Neural-network predictions for known or invented materials:

Crystal	Space group	Case	Method	Surface energy per unit area [J m⁻²]
Li₃Zn	Fm3̄m, No. 225	(210) face	ML-r2SCAN meta-GGA	0.64